Estimated by a model fitted to DFT

estimated HSE06 predicts that the Cu interstitial in the first coordination shell of the Sc-on-Hf substitution in polar orthorhombic HfO2 has an energy gain upon Sc_Hf(0) + Cu_i(+2) → Sc_Hf–Cu_i(+2) of 0.77 eV. ML-HSE06 predicts that the nearest-neighbour configuration of Fe at a site normally held by Si and a single Na interstitial in alpha-quartz SiO2 (remark: shallow levels aren't counted) has a transition level above valence band (+1/0) of 1.16 eV. estimated r2SCAN gives the interstitial Sb atom in the +1 charge state in GeO2 (P3121) (α-quartz) an energy barrier for diffusion (excluding formation) of 0.81 eV. ML-estimated HSE06 predicts that an Ag atom occupying a Si site next to substitutional As on the Si sublattice in Si-I has a binding energy for all-neutral constituents of 1.42 eV. ML-predicted HSE06 predicts that a nearest-neighbor pair of S replacing an As atom and F replacing an As atom in In0.5Ga0.5As, with In and Ga in alternate (001) planes (the real alloy is mostly random) has a complex binding energy for total charge +3 of -0.33 eV. estimated HSE06 predicts that the P-on-O substitution immediately neighbouring Ta substituting for Ga in β-Ga2O3 has a fixed-charge binding energy (q = +7) of -2.46 eV. ML-predicted r2SCAN gives migration of interstitial W in ZnTe (F-43m) (zinc-blende, charge +3) a rate-limiting migration barrier of 1.12 eV. surrogate HSE06 predicts that C on N's site next to Hf on Ga's site in hexagonal GaN (remark: shallow levels aren't counted) has a E(+1/0) − E_VBM of 0.32 eV. ML-estimated HSE06 gives a complex of interstitial fluorine and a F_i interstitial in zinc-blende SiC (remark: shallow levels aren't counted) a transition level above valence band (+2/0) of 0.53 eV. estimated HSE06 gives an Y_Al substitution beside a P atom occupying a N site in wurtzite AlN a complex binding energy, P_N(+3) + Y_Al(+1) → P_N–Y_Al(+4) of 1.19 eV. surrogate HSE06 gives the nearest-neighbour pair of C on the La sublattice and Ta occupying one La site in hexagonal La2O3 (P-3m1) a binding energy of the pair in charge state +6 of -0.06 eV. ML-HSE06 gives a complex of Hf at a site normally held by B and the V_N defect at nearest-neighbour separation in BN (F-43m) a fixed-charge binding energy (q = +3) of 0.77 eV. ML-predicted HSE06 gives P substituting for In and a single Li atom replacing In on neighbouring sites in bixbyite In2O3 (Ia-3) a charge-conserving binding energy for Li_In(0) + P_In(+2) → Li_In–P_In(+2) of 1.16 eV. ML-predicted HSE06 predicts that Fe on Zr's site next to La on Zr's site in monoclinic ZrO2 (P21/c) has a fixed-charge binding energy (q = +2) of 0.56 eV. ML-HSE06 gives the Cd_Zr-Ta_Zr pair in zircon-type ZrSiO4 a charge-neutral pair binding energy of 4.71 eV. ML-estimated HSE06 gives a Ca_Zr substitution next to Ga replacing a Hf atom in HfZrO4 (Pc) (an ordered alloy) (remark: shallow levels aren't counted) a ε(-1/-3) referenced to the valence band edge of 1.62 eV. ML-predicted r2SCAN gives Zr migration by the interstitial mechanism in Si3N4 (P63/m) (β-phase, charge 0) a migration barrier of 0.69 eV. ML-predicted r2SCAN gives the Te interstitial carrying total charge 0 in Si2N2O (orthorhombic) a diffusion barrier of 0.82 eV. ML-estimated HSE06 gives Ga on the Ti sublattice immediately neighbouring Si substituting for Ti in tetragonal SrTiO3 (I4/mcm) a complex binding energy, Ga_Ti(+1) + Si_Ti(0) → Ga_Ti–Si_Ti(+1) of 0.2 eV. estimated HSE06 predicts that the first-neighbour pair formed by substitutional Mg on the Al site and Co at an interstitial site in corundum (Al2O3) (remark: shallow levels aren't counted) has a transition level above valence band (-1/-2) of 7.59 eV. surrogate HSE06 predicts that F on O's site next to Mg on Be's site in wurtzite BeO (remark: shallow levels aren't counted) has a -1/-3 thermodynamic level (from VBM) of 8.84 eV. ML-predicted HSE06 predicts that a nearest-neighbor pair of interstitial N and Al at a Zn site in wurtzite ZnO has a binding energy (attraction positive) for Al_Zn(+1) + N_i(0) → Al_Zn–N_i(+1) of 0.23 eV. ML-predicted HSE06 gives Mg at a site normally held by Ga as a nearest neighbour of one Cl atom in place of a host Sb atom in zinc-blende GaSb a pair binding energy for a Fermi level at the valence band's top of 1.14 eV. ML-estimated r2SCAN gives the +1 state of F on the Se site paired with a Se vacancy in ZnSe (zinc-blende) a rate-limiting migration barrier of 2.16 eV. ML-predicted HSE06 gives interstitial indium diffusion in WS2 (P63/mmc) (bulk 2H, charge +1) a migration barrier of 1.43 eV.